A fitted model's guesses for possibly hypothetical materials.

At the ML-HSE06 level, CaPdTeO6 [P312] shows an ion-clamped dielectric constant of 4.32.
According to ML-r2SCAN, the (001) facet of ZrNb2C2 (zirconium niobium carbide) [Cmc2_1] has a γ_surf of 2.56 J m⁻².
At the ML-r2SCAN level, Ba4GdPd2PtO12 [I4/mmm] shows a shear modulus of 61 GPa.
According to ML-r2SCAN, C17H13ClN4O [P-1] has a shear modulus of 4.82 GPa.
According to ML-HSE06 + SOC, the InxGa1−xSb (x = 0.6875)/InxAl1−xAs (x = 0.8125) heterojunction, strained to InP0.75Sb0.25 (001) (remark: this method failed a lab check) has a conduction band offset ΔEc (positive if lower in In0.6875Ga0.3125Sb) of -0.50 eV.
At the ML-HSE06 + SOC level, the AlAs/Si1−xGex (x = 0.96875) heterojunction, strained to GaAs (001) (remark: this method failed a lab check) shows a conduction band offset ΔEc (positive if lower in AlAs) of 0.02 eV.
According to ML-r2SCAN+rVV10, V_Sb^{×} in TlSbSe2 [C2/c] (antimony-rich environment) has a ΔEf of 1.68 eV.
At the ML-HSE06 level, C_O in BaSi2O5 [C2/c] (remark: further charges may be stable) shows a (0/−1) CTL above the VBM of 3.80 eV.
At the ML-r2SCAN with HSE06 band edges level, Ti5Te4 on GaN(000-1) (remark: this method failed a lab check) shows an electron injection barrier of 0.56 eV.
According to ML-r2SCAN, NiSrCeZrO6 [Cm] has an isotropic average of the lattice thermal conductivity tensor at 300 K without isotopic disorder (phonon Boltzmann equation, r2SCAN meta-GGA) of 3.08 W m-1 K-1.
According to ML-r2SCAN+rVV10, the (211) facet of La4Au3Zn intermetallic [Pmm2] has a γ_surf of 1.04 J m⁻².
According to ML-r2SCAN with HSE06's shift, a-Ge–Te–S (45 at.% Ge, 39 at.% Te and 16 at.% S) (remark: a learned potential made the glass; this method failed a lab check) has an estimated Tauc-plot optical bandgap of 0.48 eV.
At the ML-r2SCAN+rVV10 with HSE06 band edges level, a film of Ta5N6(10-10) [P6_3/mcm] on BiNbO4(100) [Pnna] (remark: this method failed a lab check) shows an electron injection barrier of 0.79 eV.
At the ML-r2SCAN+rVV10 level, the (011) facet of NbAt2Br2 [Immm] shows an ionization potential (IP) of 5.89 eV.
At the ML-HSE06 + SOC level, the GaAs1−xSbx (x = 0.625)/InP heterojunction, strained to InP (110) (remark: this method failed a lab check) shows a valence band offset ΔEv (positive if lower in InP) of 0.96 eV.
At the ML-r2SCAN level, V_Ni^{×} in YHf2FeNi2Ge3 [P4/mbm] (nickel-rich environment) shows a ΔEf of 1.35 eV.